{"formula": "PdBi₂ contact to GeSe monolayer", "xc": "ML-r2SCAN+rVV10", "unrelaxed W_sep [J m⁻²]": 0.45}
{"formula": "monolayer GaSe on TiN(110)", "xc": "ML-r2SCAN+rVV10", "unrelaxed W_sep [J m⁻²]": 1.57}
{"formula": "CoSi₂(111) contact to GaTe monolayer", "xc": "ML-r2SCAN+rVV10", "unrelaxed W_sep [J m⁻²]": 0.33}
{"formula": "monolayer arsenene on Ir(111)", "xc": "ML-r2SCAN+rVV10", "unrelaxed W_sep [J m⁻²]": 1.99}
{"formula": "monolayer WSSe (Se side down) on TiS2", "xc": "ML-r2SCAN+rVV10", "unrelaxed W_sep [J m⁻²]": 0.30}
{"formula": "In(001) contact to ZrNCl monolayer", "xc": "ML-r2SCAN+rVV10", "unrelaxed W_sep [J m⁻²]": 0.29}
{"formula": "ZrN(100) contact to MoSi₂N₄ monolayer", "xc": "ML-r2SCAN+rVV10", "unrelaxed W_sep [J m⁻²]": 0.74}
{"formula": "NbSe₂ contact to MoSSe monolayer (Se side down)", "xc": "ML-r2SCAN+rVV10", "unrelaxed W_sep [J m⁻²]": 0.32}
{"formula": "HfN(100) contact to antimonene monolayer", "xc": "ML-r2SCAN+rVV10", "unrelaxed W_sep [J m⁻²]": 1.75}
{"formula": "Cu₃Au(111) contact to BiOBr monolayer", "xc": "ML-r2SCAN+rVV10", "unrelaxed W_sep [J m⁻²]": 0.41}
{"formula": "Au(100) contact to PtS₂ monolayer", "xc": "ML-r2SCAN+rVV10", "unrelaxed W_sep [J m⁻²]": 0.85}
{"formula": "Rh(111) contact to Bi₂Se₃ monolayer", "xc": "ML-r2SCAN+rVV10", "unrelaxed W_sep [J m⁻²]": 1.67}
{"formula": "Ti(101̄1) contact to PtSe₂ monolayer", "xc": "ML-r2SCAN+rVV10", "unrelaxed W_sep [J m⁻²]": 5.02}
{"formula": "Zn(101̄0) contact to WSSe monolayer (S side down)", "xc": "ML-r2SCAN+rVV10", "unrelaxed W_sep [J m⁻²]": 0.42}
{"formula": "NbC(100) contact to WSe₂ monolayer", "xc": "ML-r2SCAN+rVV10", "unrelaxed W_sep [J m⁻²]": 0.57}
{"formula": "AuAl₂(111) contact to WSe₂ monolayer", "xc": "ML-r2SCAN+rVV10", "unrelaxed W_sep [J m⁻²]": 0.49}